Machine-learning estimates, not calculations

Within ML-predicted r²SCAN+rVV10, PtTe(0001) on TbHg(111) is found to have a separation work of 2.12 J/m2.